Approximate values: calculated results with some random noise added.

For the interface of InAs grown on (001) GaSb, approximate r2SCAN meta-GGA gives the Ev(InAs) - Ev(GaSb) as -0.46 eV.
The value we adopt for the approximate r2SCAN meta-GGA energy of the highest saddle point for an impurity jump of V_Al-mediated Ru_Al diffusion in Al is about 1.9 eV.
As for a pair made of substitutional tin on the hafnium site and a hafnium vacancy in baddeleyite-type HfO2 (remark: Sn_Hf–v_Hf(-4) may not be converged; Sn_Hf–v_Hf can rearrange into a lower defect), the metastable transition level (-4/-5) below Ec with approximate HSE06 hybrid DFT comes out at -0.08 eV.
If approximate r²SCAN+rVV10 with HSE06 band edges is used for a SnS/In2Se3-tet van der Waals heterostructure, the resulting Ec(top layer) - Ec(bottom layer) is about 0.19 eV.
For a HfSeS/W0.25Mo0.75Te2 van der Waals heterostructure (remark: this method failed a lab check: barrier for holes), approximate r²SCAN+rVV10 with HSE06 band edges gives the Ev(bottom layer) - Ev(top layer) as 1.2 eV.
Checked the approximate r2SCAN meta-GGA metastable acceptor level (0/-1) above Ev for a pair made of substitutional calcium on the gallium site and substitutional zinc on the gallium site in GaN and got -0.3 eV.
The table lists the approximate r2SCAN meta-GGA dopant energy at the interface relative to that in bulk In0.5Ga0.5As for an interfacial B impurity occupying the Al, Ga or In site in the In0.5Al0.5As-on-In0.5Ga0.5As(001) heterostructure (1.44·10¹⁴ at./cm²) as 0.02 eV.
Approximate HSE06 hybrid DFT | a pair made of a substitutional carbon dopant and a substitutional germanium dopant in Si | Eb (positive means attraction) for neutral pair from neutral constituents | about 0.09 eV
The approximate HSE06 hybrid DFT data give the double acceptor level (-1/-2) below Ec for a pair made of substitutional lanthanum on the zirconium site and substitutional tungsten on the hafnium site in HfZrO4 (Pc, ordered alloy) as 0.37 eV.
Estimated p-type SBH for LaS in contact with 4H-SiC (000-1) (remark: this method failed its lab check) (approximate r²SCAN with HSE06 band edges): 0.79 eV.
We report the approximate r2SCAN meta-GGA lowest obtained energy ΔE_min at 4.54 Å defect spacing and charge +1, measured from the closest-pair configuration for a pair made of substitutional arsenic on the nitrogen site and substitutional tin on the gallium site in GaN as about -0.09 eV.
Approximate HSE06 hybrid DFT | a pair made of the fluorine interstitial and the hydrogen interstitial in Si | Eb (positive means attraction) for neutral pair from neutral constituents | 1.79 eV
Note on Bi2Te2Se on HfSeS (remark: this method failed a lab check: barrier for holes): Ev(bottom layer) - Ev(top layer) with approximate r²SCAN+rVV10 with HSE06 band edges is -0.4 eV.
For the Eb (positive means attraction) for neutral pair from neutral constituents of S on O's site next to a vacancy of O in monoclinic HfO2 (P21/c) (remark: a level of S_O–v_O may be missing), approximate HSE06 hybrid DFT yields 0.43 eV.
In approximate r2SCAN meta-GGA, the lowest obtained energy ΔE_min at 4.52 Å defect spacing and charge -2, measured from the closest-pair configuration associated with a pair made of substitutional carbon on the oxygen site and substitutional germanium on the zirconium site in monoclinic ZrO2 (P21/c) is 1.42 eV.
